Estimated by a model fitted to DFT

| Formula | Symmetry | Case | Theory | Result |
|---|---|---|---|---|
| zircon-type ZrSiO4 | - | complex of Ca on the Si site and a P atom occupying a Zr site | ML-HSE06 | binding energy for all-neutral constituents 4.95 eV |
| alpha-quartz SiO2 | P3221 | Hf on Si's site next to Sr on Si's site | surrogate HSE06 | defect-pair binding energy for Hf_Si(0) + Sr_Si(-2) → Hf_Si–Sr_Si(-2) 0.11 eV |
| tetragonal SrTiO3 | - | complex of Zn replacing a Ti atom and a H atom at an interstitial site | ML-estimated HSE06 | binding energy (positive if they attract) (Fermi level at the host's own trapped hole's level) 0.26 eV |
| monoclinic HfO2 | - | O on Hf's site next to Sn on Hf's site | ML-predicted HSE06 | binding energy for O_Hf(-2) + Sn_Hf(0) → O_Hf–Sn_Hf(-2) 0.37 eV |
| monoclinic ZrO2 | - | substitutional Be on the Zr site next to N substituting for O | ML-predicted HSE06 | charge-neutral pair binding energy 3.33 eV |
| cubic AlAs | - | interstitial F beside an As atom occupying an Al site | ML-HSE06 | equilibrium binding energy at mid-gap 0.78 eV |
| zinc-blende ZnSe | - | Cl on Se's site next to Sc on Zn's site | ML-predicted HSE06 | binding energy when E_F lies at mid-gap -0.35 eV |
| zinc-blende GaP | F-43m | vacant P site adjacent to one Ta atom in place of a host Ga atom | ML-predicted HSE06 | binding energy (positive if they attract) (Fermi level at the valence band's top) -0.52 eV |
| C | Fd-3m | nearest-neighbour pair of one Ga atom in place of a host C atom and the Li interstitial | ML-estimated HSE06 | stabilization energy of the pair in Ga_C(-1) + Li_i(+1) → Ga_C–Li_i(0) 1.9 eV |
| wurtzite GaN | - | Sn_Ga substitution next to Sr on the Ga site | ML-HSE06 | binding energy (attraction positive) for Sn_Ga(+1) + Sr_Ga(-1) → Sn_Ga–Sr_Ga(0) 0.4 eV |
| orthorhombic Si2N2O | - | scandium substituting for silicon paired with an extra, interstitial copper atom | ML-estimated HSE06 | binding energy associated with Sc_Si(-1) + Cu_i(+1) → Sc_Si–Cu_i(0) 1.25 eV |
| ZB GaAs | - | complex of aluminum in place of one gallium atom and hafnium replacing a gallium atom | estimated HSE06 | binding energy when E_F lies at the valence band's top -0.01 eV |